Surrogate-model predictions

[estimated hybrid DFT (HSE06)] ferroelectric orthorhombic HfO2, Re_Hf-Te_O associate (remark: shallow levels aren't counted): transition level above valence band (-1/-2) = 4.85 eV